Estimates for ideal, clean interfaces

Pm-3m YPd<sub>3</sub> (100) on Fm-3m LaBi (100) | ML-predicted r²SCAN+rVV10 | separation work: 2.12 J/m²
Cmcm HfSi<sub>2</sub> (010) on P4<sub>1</sub>32 Nb<sub>3</sub>Al<sub>2</sub>C (100) | ML-predicted r²SCAN+rVV10 | separation work: 3.93 J/m²
P6<sub>3</sub>/mmc Hf (10-11) on Fd-3m MgAl<sub>2</sub>O<sub>4</sub> (111) | ML-predicted r²SCAN+rVV10 (remark: this method failed a lab check: work of separation) | separation work: 2.9 J/m²
Cmcm HfGe2(010) on R-3c PrAlO3(01-12) | ML-predicted r²SCAN+rVV10 (remark: this method failed a lab check: work of separation) | separation work: 1.59 J/m²
Fm-3m Ag (110) on Pm-3m CuAu<sub>3</sub> (100) | ML-predicted r²SCAN+rVV10 | separation work: 2.61 J/m²
Cmcm ScGe2(021) on Fdd2 Au2O3(110) | ML-predicted r²SCAN+rVV10 (remark: this method failed a lab check: work of separation) | separation work: 4.52 J/m²
Pm-3m KMnF<sub>3</sub> (111) on Immm Sr<sub>2</sub>PdO<sub>3</sub> (001) | ML-predicted r²SCAN+rVV10 | separation work: 0.7 J/m²
I4/mmm NbPd<sub>3</sub> (101) on Pnma BiCuS<sub>2</sub> (001) | ML-predicted r²SCAN+rVV10 (remark: this method failed a lab check: work of separation) | separation work: 3.05 J/m²